Estimated by a model fitted to DFT

Formula, Method, Remark, Result
rhombohedral GaF3(01-12)/antiperovskite K3AuO(110) junction, ML-estimated r²SCAN+rVV10, -, interface separation energy 0.76 J/m^2
hexagonal MoN(10-10)/rhombohedral CuAlO2(01-12) junction, ML-estimated r²SCAN+rVV10, this method failed a lab check: work of separation, interface separation energy 1.87 J/m^2
Sb(0001) on Mo-ended Mo3Si(110) (A15 structure), ML-estimated r²SCAN+rVV10, "this method has passed no lab check, and failed one on pairs that react", work of interfacial separation per unit area 3.15 J/m^2
hexagonal Tm(10-11)/monoclinic Nb6C5(110) junction, ML-estimated r²SCAN+rVV10, -, interface separation energy 3.9 J/m^2
Fm-3m CeO2(111) on R-3m KErS2(0001), ML-estimated r²SCAN+rVV10, -, interface separation energy 0.42 J/m^2
C49 ZrSi2(001)/tetragonal CsAgO(110) junction, ML-estimated r²SCAN+rVV10, this method failed a lab check: work of separation, interface separation energy 1.05 J/m^2
Sr(001)/Sn-ended Zr2SnC(0001), ML-estimated r²SCAN+rVV10, "this method has passed no lab check, and failed one on pairs that react", work of interfacial separation per unit area 2.04 J/m^2
hexagonal Nd(0001)/cubic KCl(100) junction, ML-estimated r²SCAN+rVV10, this method failed a lab check: work of separation, interface separation energy 0.23 J/m^2